# Output of a DFT surrogate for possibly hypothetical materials

Calculations on an amorphous SiO2–HfO2 dielectric stack incorporating a layer of Pm–Ti–O with cation fractions of 75% Pm and 25% Ti with ML-r2SCAN meta-GGA (remark: a learned potential made the glass; this method failed a lab check; the HfO2 is largely crystalline) yield a threshold voltage shift of -0.41 V.
With ML-r2SCAN meta-GGA, we obtain for amorphous SiO2/HfO2 with an oxide layer of 50% Mg and 50% Zr (remark: a learned potential made the glass; this method failed a lab check; the HfO2 is largely crystalline) a threshold voltage shift of -0.19 V.
Calculations on an amorphous SiO2–HfO2 dielectric stack incorporating a layer of Ga–Rb–O with cation fractions of 75% Ga and 25% Rb with ML-r2SCAN meta-GGA (remark: a learned potential made the glass; this method failed a lab check; the HfO2 is largely crystalline) yield a threshold voltage shift of -0.56 V.
With ML-r2SCAN meta-GGA, we obtain for amorphous SiO2/HfO2 with an oxide layer of 50% Ce and 50% Y (remark: a learned potential made the glass; this method failed a lab check; the HfO2 is largely crystalline) a threshold voltage shift of -0.45 V.
With ML-r2SCAN meta-GGA, we obtain for amorphous SiO2/HfO2 with an oxide layer of 75% Zr and 25% Li (remark: a learned potential made the glass; this method failed a lab check; the HfO2 is largely crystalline) a threshold voltage shift of -0.36 V.
Calculations on amorphous SiO2/HfO2 with an oxide layer of 75% Gd and 25% U with ML-r2SCAN meta-GGA (remark: a learned potential made the glass; this method failed a lab check; the HfO2 is largely crystalline) yield a threshold voltage shift of -0.31 V.
Calculations on amorphous SiO2/HfO2 with an oxide layer of 75% Ta and 25% W with ML-r2SCAN meta-GGA (remark: a learned potential made the glass; this method failed a lab check; the HfO2 is largely crystalline) yield a threshold voltage shift of -0.23 V.
With ML-r2SCAN meta-GGA, we obtain for an amorphous SiO2–HfO2 dielectric stack incorporating a layer of Dy–Zr–O with cation fractions of 50% Dy and 50% Zr (remark: a learned potential made the glass; this method failed a lab check; the HfO2 is largely crystalline) a threshold voltage shift of -0.23 V.
With ML-r2SCAN meta-GGA, we obtain for an amorphous SiO2–HfO2 dielectric stack incorporating a layer of Th–Tl–O with cation fractions of 75% Th and 25% Tl (remark: a learned potential made the glass; this method failed a lab check; the HfO2 is largely crystalline) a threshold voltage shift of -0.56 V.
Calculations on an amorphous SiO2–HfO2 dielectric stack incorporating a layer of In–Mo–O with cation fractions of 75% In and 25% Mo with ML-r2SCAN meta-GGA (remark: a learned potential made the glass; this method failed a lab check; the HfO2 is largely crystalline) yield a threshold voltage shift of -0.16 V.
With ML-r2SCAN meta-GGA, we obtain for an amorphous SiO2–HfO2 dielectric stack incorporating a layer of Dy–Mo–O with cation fractions of 50% Dy and 50% Mo (remark: a learned potential made the glass; this method failed a lab check; the HfO2 is largely crystalline) a threshold voltage shift of -0.24 V.
With ML-r2SCAN meta-GGA, we obtain for an amorphous SiO2–HfO2 dielectric stack incorporating a layer of La–Te–O with cation fractions of 75% La and 25% Te (remark: a learned potential made the glass; this method failed a lab check; the HfO2 is largely crystalline) a threshold voltage shift of -0.62 V.
With ML-r2SCAN meta-GGA, we obtain for an amorphous SiO2–HfO2 dielectric stack incorporating a layer of P–Y–O with cation fractions of 50% P and 50% Y (remark: a learned potential made the glass; this method failed a lab check; the HfO2 is largely crystalline) a threshold voltage shift of -0.33 V.
Calculations on amorphous SiO2/HfO2 with an oxide layer of 50% Li and 50% Ba with ML-r2SCAN meta-GGA (remark: a learned potential made the glass; this method failed a lab check; the HfO2 is largely crystalline) yield a threshold voltage shift of -1.18 V.
Calculations on an amorphous SiO2–HfO2 dielectric stack incorporating a layer of Al–Po–O with cation fractions of 75% Al and 25% Po with ML-r2SCAN meta-GGA (remark: a learned potential made the glass; this method failed a lab check; the HfO2 is largely crystalline) yield a threshold voltage shift of -0.40 V.
With ML-r2SCAN meta-GGA, we obtain for amorphous SiO2/HfO2 with an oxide layer of 50% Al and 50% Y, at 3.6×10¹⁴ cations/cm² (remark: a learned potential made the glass; this method failed a lab check; the HfO2 is largely crystalline) a threshold voltage shift of -0.17 V.